# Surrogate-model predictions for known or invented materials

Compound; Space group; Functional; Elastic stiffness constant C11 [GPa]
MgCoCu; Imma; ML-DFT (r2SCAN); 192
hexagonal intermetallic PdCu2; P6/mmm, No. 191; ML-DFT (r2SCAN); 250
cubic hafnium titanium carbide HfTi3C4; Pm-3m, No. 221; ML-DFT (r2SCAN); 524
monoclinic indium zirconium nitride InZr6N3; P21/m, No. 11; ML-DFT (r2SCAN); 255
Sr4Rh2Ga3; P4/n; ML-DFT (r2SCAN); 62
hexagonal intermetallic BaZn2In3; P63/mmc, No. 194; ML-DFT (r2SCAN); 67
orthorhombic intermetallic Zr3TiRu4; Pmmm, No. 47; ML-DFT (r2SCAN); 368
orthorhombic indium molybdenum selenide InMo3Se6; Amm2, No. 38; ML-r2SCAN+rVV10; 129
trigonal intermetallic BaPdCeBi6; P312, No. 149; ML-DFT (r2SCAN); 67
hexagonal Sn6In4Zn2Mg10Ca3; P-6m2, No. 187; ML-DFT (r2SCAN); 83
trigonal palladium gold telluride PdAu2Te6; P-31m, No. 162; ML-r2SCAN+rVV10; 112
Sr2In2Bi2Mn; C2/m; ML-r2SCAN+rVV10; 59
hexagonal Ta2SiC; P63/mmc, No. 194; ML-DFT (r2SCAN); 347
tetragonal intermetallic Sr2Pd4PtGa3; P-4m2, No. 115; ML-DFT (r2SCAN); 124
orthorhombic CsHgC2N2I; Cmcm, No. 63; ML-r2SCAN+rVV10; 32
rhombohedral intermetallic Ni9SnMo12Pt3; R3, No. 146; ML-DFT (r2SCAN); 411